Machine-learning estimates, not calculations

Crystal; Theory; Remark; Result
Fm-3m iridium(110) on top of Fd-3m LiGa(100); ML-predicted r2SCAN+rVV10; -; separation work 3.93 J m⁻²
Im-3m molybdenum(110) on top of I-42d magnesium silicon arsenide (110); ML-predicted r2SCAN+rVV10; this method failed a lab check: work of separation; separation work 2.67 J m⁻²
Pm-3n V3Sb(110) on top of Fm-3m calcium fluoride (110); ML-predicted r2SCAN+rVV10; this method failed a lab check: work of separation; separation work 1.59 J m⁻²
P-62m palladium silicide (11-21) on top of R-3c Zr3O(10-11); ML-predicted r2SCAN+rVV10; -; separation work 3.35 J m⁻²
Fm-3m lanthanum monosulfide (100) on top of R-3m cuprous ferrite (01-12); ML-predicted r2SCAN+rVV10; this method failed a lab check: work of separation; separation work 1.17 J m⁻²
rhodium(001) deposited on orthorhombic perovskite-type strontium stannate (001); ML-predicted r2SCAN+rVV10; this method failed a lab check: a work of adhesion's change between two substrates; ideal work of separation (W_sep) 2.34 J m⁻²
R-3c Fe2O3(01-12) on R-3c RhF3(01-12); ML-predicted r2SCAN+rVV10; -; separation work 1.67 J m⁻²
C2/c lanthanum niobate (010) on top of Cmcm tantalum(V) nitride (110); ML-predicted r2SCAN+rVV10; -; separation work 1.43 J m⁻²
Fm-3m gold(100) on top of F-43m ScAuSn(100); ML-predicted r2SCAN+rVV10; this method failed a lab check: work of separation; separation work 2.46 J m⁻²
I4/mcm Zr2Ni(110) on top of Fm-3m potassium fluoride (100); ML-predicted r2SCAN+rVV10; this method failed a lab check: work of separation; separation work 0.86 J m⁻²
CuPd(110) on Al-ended Ta2AlC(0001) (211 MAX structure); ML-predicted r2SCAN+rVV10; this method has passed no lab check, and failed one on pairs that react; ideal work of separation (W_sep) 4.18 J m⁻²
I4/mcm ditantalum silicide (101) on top of I4/mmm K2HgO2(001); ML-predicted r2SCAN+rVV10; this method failed a lab check: work of separation; separation work 1.61 J m⁻²
Fd-3m TiW(111) [bcc (111)] on top of Fm-3m iridium(110); ML-predicted r2SCAN+rVV10; -; separation work 7.27 J m⁻²
Fm-3m Co2FeAl(110) on top of Fd-3m ZrMo2(110); ML-predicted r2SCAN+rVV10; -; separation work 4.17 J m⁻²
Pm-3m Ti3AlC(111) on top of P63/mmc sodium arsenide (10-10); ML-predicted r2SCAN+rVV10; this method failed a lab check: work of separation; separation work 1.27 J m⁻²
P213 PdGa(110) on top of P21/c Ba3As14(010); ML-predicted r2SCAN+rVV10; this method failed a lab check: work of separation; separation work 1.14 J m⁻²
P213 rhodium silicide (111) on top of Fm-3m lanthanum dihydride (111); ML-predicted r2SCAN+rVV10; -; separation work 3.1 J m⁻²
Fddd TiSi2(001) on P63/mmc Sr(0001); ML-predicted r2SCAN+rVV10; -; separation work 1.7 J m⁻²
P4/mmm manganese aluminum (001) on top of I-4 Zr3Te(101); ML-predicted r2SCAN+rVV10; -; separation work 3.07 J m⁻²
Fm-3m cobalt(111) on top of Fm-3m palladium(100); ML-predicted r2SCAN+rVV10; -; separation work 3.81 J m⁻²
Pnma Ir3Si4(100) on top of Fm-3m sodium chloride (110); ML-predicted r2SCAN+rVV10; this method failed a lab check: work of separation; separation work 0.46 J m⁻²
Cd(0001) on TaN(001) (rock salt structure); ML-predicted r2SCAN+rVV10; this method has passed no lab check, and failed one on pairs that react; ideal work of separation (W_sep) 1.23 J m⁻²
sodium(110) deposited on rock salt-type strontium oxide (001); ML-predicted r2SCAN+rVV10; this method failed a lab check: a work of adhesion's change between two substrates; ideal work of separation (W_sep) 0.37 J m⁻²
Fm-3m cobalt(111) on top of R-3m Ca2AsI(0001); ML-predicted r2SCAN+rVV10; this method failed a lab check: work of separation; separation work 0.47 J m⁻²